Q: What does ML-r²SCAN+rVV10 give for BaCs₃Ge₂I₉ [#164]?
A: The hole effective mass is 0.58 m_0.

Q: What does ML-r²SCAN give for amorphous Hf₀.₃₅Ti₀.₂₄Nb₀.₂₄Zr₀.₁₇O₂.₁₂ (remark: a learned potential made the glass)?
A: The εs is 22.7.

Q: What does ML-HSE06 + SOC give for GaP/In0.4375Al0.5625As0.9375P0.0625 on InP(001) (remark: this method failed a lab check)?
A: The conduction band offset of In₀.₄₃₇₅Al₀.₅₆₂₅As₀.₉₃₇₅P₀.₀₆₂₅ with respect to GaP is 0.31 eV.

Q: What does ML-r²SCAN+rVV10 give for TiTc(100) on a Ti₂C(110) substrate (remark: this method failed a lab check)?
A: The work per unit area to separate the interface into two free surfaces is 5.82 J/m².

Q: What does ML-r²SCAN+rVV10 give for monolayer Bi2Te3 on Td-MoTe2?
A: The unrelaxed work of separation W_sep is 0.25 J/m².

Task: estimate the ML-r²SCAN result for the interface between crystalline Nb₃NiN₄ and a-ZrO₂ (remark: a learned potential made the glass).
Answer: unrelaxed work of separation 2.10 J/m²

Q: What does ML-r²SCAN give for Cd₂Sr₃O₅ [#194]?
A: The predicted energy band gap is 1.62 eV.

Q: What does an ML model of the study of a defect (r²SCAN+rVV10, against HSE06's band edges) give for Hᵢ in SrBa₃Se₂ICl₃ [#5] (remark: further charges may be stable)?
A: The energy of formation of the defect with the Fermi energy at the gap centre, in the growth limit that favours it is 1.77 eV.